Estimates for ideal, clean interfaces

| Formula | Theory | Remark | Result |
|---|---|---|---|
| TiAl(101) in contact with rock salt-type ZrN(001) | ML-predicted r2SCAN+rVV10 | this method has passed no lab check, and failed one on pairs that react | ideal work of separation (W_sep) 2.29 J m-2 |
| Rb2O(100)/MgF2(100) | ML-predicted r2SCAN+rVV10 | - | separation work 0.25 J m-2 |